Ga2Zn2O7 [C2/c, #15] by ML-HSE -> ε_inf 3.11
Ba2SrAs4 [Fdd2, #43], O substitutional on As, in the growth that favours it most by ML-r2SCAN+rVV10 with HSE06 band edges (remark: further charges may be stable) -> midgap formation energy 1.88 eV
Al0.1875In0.8125As/In0.5Al0.5As0.875P0.125 heterojunction, pseudomorphic on GaSb(001) by ML-HSE06+SOC (remark: this method failed a lab check) -> electron barrier from In0.8125Al0.1875As into In0.5Al0.5As0.875P0.125 0.43 eV
Pb0.5Ba0.5TiO3/Na0.5K0.5NbO3 heterojunction, pseudomorphic on SrTiO3(001) by an ML model of a dielectric-dependent hybrid+SOC (remark: this method failed a lab check) -> electron barrier from Ba0.5Pb0.5TiO3 into K0.5Na0.5NbO3 -0.39 eV
amorphous Si62Ti38 oxide by an ML model of a learned potential -> ρ 2.69 g/cc
Rb3Ba2CaSc3W3O18 [P-1, #2], (111) slab by ML-GGA-PBEsol -> surface energy γ 0.78 J m⁻²
Re(0001)–rock salt-structured CaO(110) interface by ML-r2SCAN+rVV10 with HSE06 band edges -> n-type SBH 1.86 eV
Ba3CaAg8Si4S16 [F222, #22] by ML-r²SCAN -> electronic contribution to the dielectric constant from r2SCAN 5.74